* tetragonal GaAg2BO4 [P4_2/mcm, tetragonal], Ga vacancy migration, ion charge: 3, path: the easiest: ML-r2SCAN on a learned potential's paths migration barrier 1.42 eV
* interface between Al3Au and a-HfO2: ML-r2SCAN (remark: a learned potential made the glass; this method failed a lab check) effective work function 3.43 eV
* Cs6Ga2I3F15 [P42/n], (001) surface: ML-r2SCAN surface energy 0.16 J/m²
* triclinic DyY3O6 [P-1, triclinic], vanadium-for-Dy substitution: ML-HSE06 (remark: further charges may be stable; 4f levels left out) transition level above valence band (+1/0) 2.51 eV